* Y₂Cu₃InSn₄ in P4̄m2: ML-r2SCAN ΔEf -0.33 eV per atom
* Au(111)/Li₃PO₄(110): ML-r2SCAN+rVV10 (remark: this method failed a lab check) work of interfacial separation per unit area 0.48 J/m2
* I4/mmm SrO2(001) on Im-3m W(100), fit 4: ML-r2SCAN+rVV10 (remark: this method failed a lab check) interface separation energy 5.75 J/m2
* (010)-oriented KLiPtTe surface in Pmmn: ML-r2SCAN VBM depth below vacuum 1.75 eV
* non-crystalline SiO₂–Al₂O₃–B₂O₃–ZnO (69 mol% SiO₂, 10.1 mol% Al₂O₃, 8.9 mol% B₂O₃, 11.9 mol% ZnO): ML-r2SCAN with HSE06's shift (remark: a learned potential made the glass; this method failed a lab check) predicted optical band gap (Tauc) 5.88 eV
* NbPdSi in Pnma, (210) surface: ML-RPBE Ead of N using RPBE -1.00 eV
* amorphous Sn61Se39: ML-r2SCAN+rVV10 (remark: a learned potential made the glass) dens. 5.67 g/cm^3
* Pt in P6₃/mmc, Zn at infinite dilution: ML-r2SCAN E_sol relative to the pure solute element -1.47 eV
* non-crystalline Ta₂O₅–MgO–HfO₂ (40.8 mol% Ta₂O₅, 42.3 mol% MgO, 16.9 mol% HfO₂): ML-r2SCAN+rVV10 (remark: a learned potential made the glass) dens. 7.23 g/cm^3
* (0001)-oriented Ti₆O₇ surface in R3̄: ML-r2SCAN surface energy γ 1.48 J/m2
* non-crystalline Ge₄₇Se₂₉Sb₂₄: an ML model of a learned potential dens. 5.11 g/cm^3
* Pt(111) on GeO2(101) (rutile structure): ML-r2SCAN+rVV10 with HSE06 band edges ΦBn 1.07 eV